These calculated values have been blurred a little, so none is exact.

The entry for O incorporated on the P sublattice at the In$_{0.5}$Al$_{0.5}$P-on-In$_{0.5}$Ga$_{0.5}$P(001) interface (1.55×10¹⁴ per cm²) records the approximate HSE segregation energy (from the interior of In0.5Al0.5P) as about -0.1 eV.
In the case of Sb incorporated on the As sublattice at the In$_{0.25}$Ga$_{0.75}$As-on-GaAs(001) interface (1.56×10¹⁴ per cm²), the segregation energy (from the interior of GaAs) from approximate r²SCAN is about 0.0 eV.
Our approximate r²SCAN estimate of the segregation energy (from the interior of Al0.25Ga0.75N) for Al- or Ga-site Ge at the Al$_{0.25}$Ga$_{0.75}$N-on-GaN(0001) interface (0.95×10¹⁴ per cm²) is -0.1 eV.
Applied to the Si$_{0.75}$Ge$_{0.25}$/Si(001) heterostructure with an interfacial Ge or Si atom replaced by B (1.69×10¹⁴ per cm²) (remark: the alloy is an ordered stand-in), approximate HSE gives the segregation energy (from the interior of Si) as about -0.03 eV.
